{"formula": "Ti4ScCo", "sg": "P4/mmm", "xc": "ML-r²SCAN", "log moment slope with log volume": 1.99}
{"formula": "O6Sc3V", "sg": "C2221", "xc": "ML-r²SCAN+U", "log moment slope with log volume": 0.14}